Estimates from a network trained on simulations for known or invented materials.

With ML-r2SCAN+rVV10, we obtain for K3Sb2Br9 (space group P-3m1) an electron effective mass m* of 0.46 m_e.